Machine-learning estimates, not calculations

Formula  Functional  Remark  Interface separation energy [J m⁻²]
orthorhombic SrH2 (100) deposited on orthorhombic Ca2Si (001)  ML-predicted r2SCAN+rVV10  -  0.8
orthorhombic HfSi (001) deposited on orthorhombic SrZnO2 (100)  ML-predicted r2SCAN+rVV10  this method failed a lab check: work of separation  1.1
P6/mmm YB2(11-20) on Pbam Ca2SnO4(101)  ML-predicted r2SCAN+rVV10  this method failed a lab check: work of separation  1.8
pyrite CuS2 (100) deposited on trigonal Ag2F (10-10)  ML-predicted r2SCAN+rVV10  -  0.9
tetragonal WSi2 (001) deposited on wurtzite-stannite Cu2CdSiS4 (110)  ML-predicted r2SCAN+rVV10  this method failed a lab check: work of separation  1.2
antifluorite Ir2P (100) deposited on cubic Cu3Au (110)  ML-predicted r2SCAN+rVV10  -  3.7
tetragonal Hf3Ge2 (100) deposited on B2 TbZn (110)  ML-predicted r2SCAN+rVV10  -  2.8
Pm-3m NbIr3(110) on Fm-3m Cu(110)  ML-predicted r2SCAN+rVV10  -  4.2
bct In (110) deposited on cubic LaPt2 (110)  ML-predicted r2SCAN+rVV10  -  2.2
hexagonal YSi2 (11-20) deposited on tetragonal Mn2Au (110)  ML-predicted r2SCAN+rVV10  -  2.2
cubic Nb3Ge (100) deposited on rhombohedral SbI3 (10-11)  ML-predicted r2SCAN+rVV10  this method failed a lab check: work of separation  2.3
cubic TaC (100) deposited on B32 LiGa (100)  ML-predicted r2SCAN+rVV10  -  1.8
hexagonal NbSe2 (0001) deposited on D8m W5Si3 (110)  ML-predicted r2SCAN+rVV10  -  1.5
cubic RuAl (110) deposited on tetragonal Nb4N5 (100)  ML-predicted r2SCAN+rVV10  -  2.9
hexagonal Ti (0001) deposited on cubic LuRh2 (100)  ML-predicted r2SCAN+rVV10  -  4.7
orthorhombic YF3 (101) deposited on hexagonal TlInS2 (0001)  ML-predicted r2SCAN+rVV10  -  0.3